Predictions of a model fitted to DFT:

We ran ML-r2SCAN on the titanium molybdenum sulfide Ti3MoS4 (Pm) and found that its ε1 at 633 nm is 1.1.